GaN(000$\bar{1}$) covered by ScZn$_{12}$ by ML-r2SCAN with HSE06 band edges (remark: this method failed a lab check) => n-SBH 1.19 eV
α-Al$_{2}$O$_{4}$Sr, Cr$_{\mathrm{Al}}$ center by ML-HSE06 (remark: further charges may be stable) => (+/0) charge transition level above the VBM 3.43 eV
Fe$_{3}$Pd$_{2}$Rh$_{3}$Sn$_{3}$W$_{3}$Zn$_{4}$ in P2$_{1}$/m by ML-r²SCAN => predicted energy band gap 0.00 eV
Ca$_{2}$LaNbO$_{6}$ in Pc, paired Ca-on-Nb and Nb-on-Ca antisites, charge: 0 by ML-r²SCAN => antisite pair formation energy (nearby sites) 1.93 eV
Ca$_{8}$GeNiRh$_{2}$ in P2/m by ML-r²SCAN => predicted energy band gap 0.00 eV
film of Ba(110) on ZrSiO$_{4}$(100) by ML-r2SCAN+rVV10 (remark: this method failed a lab check) => ideal work of separation (W$_{sep}$) 1.03 J m⁻²
amorphous magnesium aluminum silicon oxide (Al/(Mg+Al+Si) = 0.27, Si/(Mg+Al+Si) = 0.09) by ML-r²SCAN (remark: a learned potential made the glass) => predicted band gap E$_{g}$ including band-tail states 3.67 eV
Be$_{2}$Ni$_{2}$Si (112) surface in P$\bar{4}$c2 by ML-r²SCAN => surface energy γ 1.83 J m⁻²